These calculated values have been blurred a little, so none is exact

We ran approximate HSE06 on Al replacing a Sn atom in rutile SnO2 [P42/mnm] and found that its location of ε(+1/0) above the valence band edge is 0.63 eV. When Sr on the Hf sublattice immediately neighbouring the Sr_Hf substitutional defect in Hf0.5Zr0.5O2 in hafnia's polar orthorhombic form, with Hf and Zr in alternate (001) planes is calculated with approximate HSE06 (remark: the host may rearrange around Sr_Hf–Sr_Hf(0)), the binding energy with pair and constituents neutral is 1.39 eV. We ran approximate HSE06 on the Li-on-Ga substitution in the first coordination shell of one S atom in place of a host O atom in beta-Ga2O3 [C2/m] (remark: Li_Ga–S_O(+6) may not be converged; Li_Ga–S_O(+4) has rearranged away from the named sites) and found that its E(+6/+4) − E_VBM is 0.58 eV. We ran approximate HSE06 on the Si_In-H_i pair in In0.5Ga0.5As, with In and Ga in alternate (001) planes (the real alloy is mostly random) and found that its ε(+2/0) referenced to the valence band edge is 0.53 eV. We ran approximate HSE06 on the H_i-H_i complex in wurtzite AlN and found that its binding energy associated with H_i(-1) + H_i(-1) → H_i–H_i(-2) is -0.25 eV. We ran approximate HSE06 on the V_N-H_i complex in β-Si3N4 and found that its fixed-charge binding energy (q = -3) is 0.65 eV. When a vacancy on the Zn site in ZnTe [F-43m] is calculated with approximate HSE06, the 0/-1 ionization level above the VBM is 0.75 eV. We ran approximate HSE06 on a Cl_O substitution beside calcium at an aluminum site in α-Al2O3 [R-3c] and found that its location of ε(+2/+1) above the valence band edge is -0.2 eV. We ran approximate HSE06 on B on Si's site next to Te on Si's site in diamond cubic Si and found that its neutral-state association energy is 1.72 eV. We ran approximate HSE06 on a Te_As substitution beside boron replacing a gallium atom in zinc-blende GaAs [F-43m] and found that its pair binding energy for a Fermi level at mid-gap is -0.29 eV. When F at an interstitial site and a single F interstitial on neighbouring sites in monoclinic ZrO2 is calculated with approximate HSE06 (remark: F_i can rearrange into a lower defect), the complex binding energy with E_F at mid-gap is -0.01 eV. When substitutional La on the Ge sublattice diffusing with a Ge vacancy with charge -5 in rutile GeO2 is calculated with approximate r2SCAN, the migration barrier (along [0 0 1]) is 2.49 eV. We ran approximate HSE06 on a single N vacancy and Be substituting for B on neighbouring sites in bulk hexagonal BN and found that its thermodynamic charge transition level (-1/-2) from the valence band is 5.63 eV. When the B_Be-Li_Be pair in wurtzite BeO [P63mc] is calculated with approximate HSE06, the binding energy evaluated at the valence band's top is 0.03 eV. We ran approximate HSE06 on an extra, interstitial fluorine atom beside magnesium at a silicon site in alpha-quartz SiO2 [P3221] (remark: Mg_Si–F_i(0) can rearrange into a lower defect; Mg_Si–F_i can rearrange into a lower defect; the host may rearrange around Mg_Si(0); F_i can rearrange into a lower defect) and found that its neutral binding energy is 1.88 eV. When substitutional Ga on the Mg site adjacent to a single O vacancy in MgO [Fm-3m] is calculated with approximate HSE06, the binding energy of the -1 complex is 0.75 eV. When a single N atom replacing S in the first coordination shell of a single F atom replacing S in 2H-MoS2 is calculated with approximate HSE06, the energy released by the reaction F_S(+1) + N_S(-1) → F_S–N_S(0) is 1.05 eV. We ran approximate HSE06 on one W atom in place of a host Hf atom and H at an interstitial site on neighbouring sites in monoclinic HfO2 [P21/c] and found that its pair binding energy (W_Hf(+1) + H_i(-1) → W_Hf–H_i(0)) is 1.46 eV. We ran approximate HSE06 on a complex of a vacancy left by a missing Ge atom and an interstitial H atom at nearest-neighbour separation in diamond-cubic Ge [Fd-3m] and found that its position of the -1/-2 level above the VBM is -0.17 eV. We ran approximate HSE06 on substitutional Ti on the In sublattice beside C substituting for O in bixbyite In2O3 (remark: the host may rearrange around C_O–Ti_In(+5); C_O–Ti_In(+5) may not be converged) and found that its position of the +5/+2 level above the VBM is 1.96 eV. We ran approximate HSE06 on substitutional nitrogen on the oxygen sublattice next to a vacancy on the oxygen site in InGaZnO4 [P2/m] (an ordered alloy) (remark: the host may rearrange around N_O–v_O(+7); N_O–v_O(+7) may not be converged; N_O(+5) may not be converged) and found that its complex binding energy, N_O(+5) + v_O(+2) → N_O–v_O(+7) is -1.67 eV. We ran approximate HSE06 on a vacancy of N next to a vacancy of Si in Si2N2O [Cmc21] (remark: v_N–v_Si can rearrange into a lower defect) and found that its +1/0 transition level relative to the CBM (downward) is 5.54 eV. We ran approximate HSE06 on F on O's site next to a vacancy of Hf in zircon-type HfSiO4 and found that its location of ε(-1/-3) above the valence band edge is 1.61 eV. When Hf atom at an interstitial site in the +4 charge state in ZnS [F-43m] (zinc-blende) is calculated with approximate HSE06 (remark: In r2SCAN a form with the displaced host atom further from the guest, or the host further rearranged, lies up to 0.3 eV below the lowest compact form), the diffusion barrier (in all three dimensions) is 0.88 eV.